# Properties predicted by machine learning for materials that may not exist (not first-principles results)

hexagonal Sc$_{5}$Si$_{3}$(10-10) on top of tetragonal Na$_{3}$PaF$_{8}$(001) by ML-r²SCAN+rVV10 with HSE06 band edges (remark: this method failed a lab check) -> electron injection barrier 0.5 eV
In0.375Ga0.625As/Zn0.9375Mg0.0625Se0.1875Te0.8125 on AlSb(001) by ML-HSE06 with spin–orbit coupling (remark: this method failed a lab check) -> valence-band offset (In$_{0.375}$Ga$_{0.625}$As minus Zn$_{0.9375}$Mg$_{0.0625}$Se$_{0.1875}$Te$_{0.8125}$) 0.4 eV